Q: What does ML-r2SCAN+rVV10 give for amorphous 54.3In<sub>2</sub>O<sub>3</sub>–18.1B<sub>2</sub>O<sub>3</sub>–27.6ZnO (mol%) (remark: a learned potential made the glass)?
A: The Young's modulus of elasticity is 97 GPa.

Task: estimate the ML-r2SCAN+rVV10 result for a MgSb<sub>2</sub>O<sub>6</sub>(101) [P4<sub>2</sub>/mnm]/Rb<sub>2</sub>PtC<sub>2</sub>(11-20) [P-3m1] junction (remark: this method failed a lab check).
Answer: work of separation 1.3 J/m²